Surrogate-model predictions (not simulated directly):

1. BaCaAl2 (space group Amm2): ML-DFT-r2SCAN (remark: probably metallic, and in good metals electrons carry most of the heat) glass limit of κ_lat 0.457 W/mK
2. CsSb2(PO4)(SO4)2 (space group P-1): ML-DFT-r2SCAN predicted direct gap Eg,dir with spin-orbit coupling included 4.75 eV